* CdOsF6 (R-3): ML-DFT-r2SCAN predicted band gap 0.59 eV
* NaThAgAs2 (P3m1): ML-DFT-r2SCAN clamped-ion permittivity ε∞ computed with the r2SCAN functional 11.6
* (001) Ta6Ti2Te9S3 surface (P21/m): ML-DFT-r2SCAN E_surf 0.22 J m-2
* (001) CsEr2Cu3S5 surface (Cmcm): ML-DFT-r2SCAN E_surf 0.43 J m-2
* amorphous Ge13As8Te79: ML-r2SCAN+D3 (remark: a learned potential made the glass) predicted band gap excluding tail states 0.94 eV
* Ca2DyTaO6 (P21/m), T/K = 300: ML-DFT-r2SCAN isotopically pure lattice thermal conductivity 2.92 W/mK
* Cu2CdGeS4 (Pmn21), T/K = 300: ML-DFT-r2SCAN isotopically pure lattice thermal conductivity 4.5 W/mK
* orthorhombic LaGaO3 (100) covered by orthorhombic perovskite NaMgF3 (001): ML-r2SCAN+rVV10 with HSE06 band edges VBM of NaMgF3 relative to LaGaO3 -2.98 eV
* Si3N4 (P31c), S dopant on a N site, defect formation energy minimized over growth conditions: ML-r2SCAN with HSE06 band edges (remark: further charges may be stable) defect formation enthalpy with the Fermi energy at midgap 3.16 eV
* Mg4TeSe2O (P-4m2): ML-DFT-r2SCAN isotope-pure κph at T = 300 K, averaged over directions (BTE, r2SCAN) 8.4 W/mK
* orthorhombic HfSi2 (010)/rhombohedral GeTe (11-20): ML-r2SCAN+rVV10 with HSE06 band edges (remark: this method failed a lab check) electron injection barrier 0.52 eV
* (111) Cu2YSn surface (Fm-3m): ML-DFT-r2SCAN work function φ 3.99 eV
* amorphous SiO2/HfO2 interface modified by an oxide layer of 75 at.% Nd and 25 at.% Ge on a cation basis: ML-DFT-r2SCAN (remark: a learned potential made the glass; this method failed a lab check; the HfO2 is largely crystalline) Vth change -0.460 V
* Sc9NiPd3Pt8Rh3 (Pmmm), (110) surface: ML-DFT-r2SCAN E_surf 1.82 J m-2
* Er2Ti6Sb3Mo2C13 (P3m1): ML-DFT-r2SCAN electron-phonon resistivity at 300 K 47 μΩ·cm
* BaIrZn2Ge (P1): ML-DFT-r2SCAN K0 68 GPa
* Sc3GaO (Pm-3m): ML-DFT-r2SCAN plasma energy 3.71 eV
* HfO2/Mg3W interface: ML-DFT-r2SCAN (remark: a learned potential made the glass; this method failed a lab check) effective work function of the metal on the dielectric 3.30 eV
* a-Si6Sb5Te59Se30 (at.%): an ML model of a learned potential mass density (ρ) 5.15 g cm⁻³
* GdVGe2O6 (C2/c), Gd vacancy migration, ion charge: 1, path: the easiest: ML-HSE06 on a learned potential's paths E_mig 2.50 eV
* MgZnTeSe (R3m), N on Se's site: ML-DD-RSH-CAM (remark: further charges may be stable) transition level ε(0/−1) measured from the VBM 0.16 eV
* C4H11NO3S (P21/c): ML-r2SCAN+rVV10 G 7.4 GPa
* CuCo (P4/mmm), Cu and Co on each other's sites, charge: 0: ML-DFT-r2SCAN antisite pair formation energy (nearby sites) -0.05 eV
* hexagonal Mg (10-10)/Ta2Co (101) [I4/mcm] interface, coincidence cell 3: ML-r2SCAN+rVV10 (remark: this method failed a lab check) separation work 2.99 J m-2